# Machine-learning estimates for materials that may not exist

formula; space group; system; theory; enthalpy of solution from the pure element [eV]
cubic elemental chromium (Cr); #229; Ca as a dilute alloying solute; ML-r²SCAN; 3.7